Surrogate-model predictions

{"compound": "tetragonal CuAu(101) grown on trigonal ZrS2(0001)", "method": "surrogate r2SCAN+rVV10", "remark": "this method failed a lab check: work of separation", "work of separation (WoS) [J/m^2]": 0.8}
{"compound": "hexagonal AlN(10-10) grown on δ-ZnCl2(110)", "method": "surrogate r2SCAN+rVV10", "work of separation (WoS) [J/m^2]": 1.1}
{"compound": "trigonal PtSe2(0001) grown on orthorhombic ScAlO3(110)", "method": "surrogate r2SCAN+rVV10", "remark": "this method failed a lab check: work of separation", "work of separation (WoS) [J/m^2]": 0.4}
{"compound": "P213 PtAl(100) on Fm-3m KF(100)", "method": "surrogate r2SCAN+rVV10", "remark": "this method failed a lab check: work of separation", "work of separation (WoS) [J/m^2]": 0.6}
{"compound": "cubic ScAl3(110) grown on monoclinic Ta2Te3(20-1)", "method": "surrogate r2SCAN+rVV10", "work of separation (WoS) [J/m^2]": 1}
{"compound": "MAX-phase Ti2AlN(0001) grown on cubic CuBr(111)A", "method": "surrogate r2SCAN+rVV10", "remark": "this method failed a lab check: work of separation", "work of separation (WoS) [J/m^2]": 2.5}
{"compound": "tetragonal Ti5Te4(100) grown on cubic LuMg(110)", "method": "surrogate r2SCAN+rVV10", "work of separation (WoS) [J/m^2]": 1.2}
{"compound": "Sr(111)/SrF2(111) (fluorite structure) interface", "method": "surrogate r2SCAN+rVV10", "remark": "this method failed a lab check: a work of adhesion's change between two substrates", "interfacial cleavage energy [J/m^2]": 0.5}